Machine-learning estimates, not calculations

When one Ag atom in place of a host B atom in the first coordination shell of a single F atom replacing N in BN (F-43m) is calculated with ML-predicted HSE06, the binding energy (Fermi level at the valence band's top) is 1.64 eV. We ran ML-predicted HSE06 on the P_O-Se_O pair in cassiterite (SnO2) and found that its binding energy associated with P_O(+3) + Se_O(0) → P_O–Se_O(+3) is 0.97 eV.